- Ca2GeO4 in Fddd, no. 70: ML-DFT (r2SCAN) electronic permittivity 3.11